ML estimates for real and hypothetical materials (not simulated directly):

Task: estimate the ML-r2SCAN+rVV10 result for Zr(0001) on KBr(110) (rock salt structure) (remark: this method failed a lab check).
Answer: work of separation 0.6 J/m²

Q: What does ML-r2SCAN+rVV10 give for Re(0001)/Li2SiO3(100) (remark: this method failed a lab check)?
A: The work of separation is 0.6 J/m².

Task: estimate the ML-r2SCAN+rVV10 result for Sc(0001)/β-silicon nitride-structured Si3N4(10−10) (remark: this method failed a lab check).
Answer: work of separation 4.0 J/m²

Q: What does ML-r2SCAN+rVV10 give for Na(110)/corundum-structured Ga2O3(11−20) (remark: this method failed a lab check)?
A: The work of separation is 1.3 J/m².

Task: estimate the ML-r2SCAN+rVV10 result for Ru(0001)/Al-ended V2AlC(0001) (remark: this method failed a lab check).
Answer: work of separation 4.9 J/m²

Q: What does ML-r2SCAN+rVV10 give for Ni(001)/KMgF3(110) (remark: this method failed a lab check)?
A: The work of separation is 0.7 J/m².

Task: estimate the ML-r2SCAN+rVV10 result for Sc(0001)/polar orthorhombic hafnia-structured ZrO2(210) (remark: this method failed a lab check).
Answer: work of separation 2.3 J/m²

Q: What does ML-r2SCAN+rVV10 give for K(110) on N-ended TaN(10−12) (tungsten carbide structure) (remark: this method failed a lab check)?
A: The work of separation is 1.2 J/m².

Q: What does ML-r2SCAN+rVV10 give for Sn(100) on TiAl-ended Ti3AlC(001) (antiperovskite structure) (remark: this method failed a lab check)?
A: The work of separation is 2.0 J/m².

Q: What does ML-r2SCAN+rVV10 give for Na(110)/N-ended Ta2N(−12−11) (remark: this method failed a lab check)?
A: The work of separation is 1.2 J/m².

Q: What does ML-r2SCAN+rVV10 give for CuAu(101)/CaTiO3(001) (remark: this method failed a lab check)?
A: The work of separation is 0.9 J/m².

Q: What does ML-r2SCAN+rVV10 give for Ir(001)/Mo2C(101) (remark: this method failed a lab check)?
A: The work of separation is 5.0 J/m².

Q: What does ML-r2SCAN+rVV10 give for Re(0001)/B-ended ReB2(0001) (remark: this method failed a lab check)?
A: The work of separation is 4.3 J/m².

Task: estimate the ML-r2SCAN+rVV10 result for Y(0001)/HfN(110) (remark: this method failed a lab check).
Answer: work of separation 3.6 J/m²

Q: What does ML-r2SCAN+rVV10 give for Ag(001)/NbSi2(11−21) (remark: this method failed a lab check)?
A: The work of separation is 2.1 J/m².

Q: What does ML-r2SCAN+rVV10 give for Y(0001)/Y2SiO5(001) (remark: this method failed a lab check)?
A: The work of separation is 1.6 J/m².